Output of a DFT surrogate for materials that may not exist (not simulated directly)

When an O$_{i}$ center in Mn$_{3}$Pa$_{2}$O$_{8}$ (C2/m, #12) (in the growth that favours it most) is calculated with ML-r2SCAN with HSE06 band edges (remark: further charges may be stable), the E$_{f}$(q = 0, E$_{F}$ = E$_{VBM}$) is 1.56 eV.